Values estimated by a neural network for materials that may not exist:

ML-HSE06 with spin–orbit coupling run on GaP0.875As0.125/Al0.125Ga0.875As0.5P0.5 interface grown on GaAs(001) (remark: this method failed a lab check) finished: CBO (second layer − the first layer) = 0.2 eV
ML-r2SCAN with HSE06 band edges run on GaN(000-1) contacted by ErAu2 (remark: this method failed a lab check; 4f levels left out) finished: n-SBH = 0.9 eV
ML-r2SCAN+rVV10 with HSE06 band edges run on WC-type MoP(0001) contact to tetragonal PdS(110) (remark: this method failed a lab check) finished: n-SBH = -0.1 eV
ML-HSE06 with spin–orbit coupling run on Ga0.875Al0.125As/InP interface grown on Si0.90625Ge0.09375(001) (remark: this method failed a lab check) finished: CBO (second layer − the first layer) = -0.3 eV
ML-r2SCAN+rVV10 run on Pb(001) on N-ended TaN(0001) (tungsten carbide structure) (remark: this method failed a lab check) finished: interface separation energy = 1.7 J/m^2
ML-r2SCAN meta-GGA run on Bi2STe2 [C2/m] finished: bulk modulus = 17 GPa
ML-HSE06 with spin–orbit coupling run on ordered HgSiSb0.5P1.5 [C2] finished: m_e* = 0.12 mₑ
ML-r2SCAN+rVV10 with HSE06 band edges run on fcc Cu(100) contact to cubic SrSe(100), lattice match 2 (remark: this method failed a lab check) finished: n-SBH = 0.7 eV
ML-r2SCAN+rVV10 run on tetragonal LaOF(001)/orthorhombic Bi2S3(100) junction (remark: this method failed a lab check) finished: work of separation per unit area = 0.6 J/m^2
ML-HSE06 with spin–orbit coupling run on InSb0.4375P0.5625/GaSb interface grown on InAs(001) (remark: this method failed a lab check) finished: VBO (first layer − the second layer) = -0.4 eV
ML-r2SCAN meta-GGA run on Co3V5Y [Pmm2] finished: intraband plasma frequency = 2.2 eV
ML-HSE06 hybrid DFT run on Br6Hg2Sn [C2/m] finished: predicted bandgap energy = 2.4 eV
ML-r2SCAN meta-GGA run on lithium orthoplumbate [Cmcm] finished: bulk modulus = 77 GPa
ML-r2SCAN with hybrid band edges run on amorphous Sc0.8Ti0.2O1.6 on Si3Ge (remark: a learned potential made the glass; this method failed a lab check) finished: electron injection barrier = 1.3 eV
ML-HSE06 hybrid DFT run on Mg2N3P [P42/mnm] finished: predicted bandgap energy = 4.5 eV
ML-HSE06 hybrid DFT run on BaF7Ta [P21/m], (10-1) surface plane, from the bulk band edges finished: ionization potential = 10.9 eV